# A fitted model's guesses (not simulated directly)

Task: estimate the ML-r2SCAN with HSE06 band edges result for Hf2Cu on Ge(111) (remark: this method failed a lab check).
Answer: E_F − E_v at the interface 0.20 eV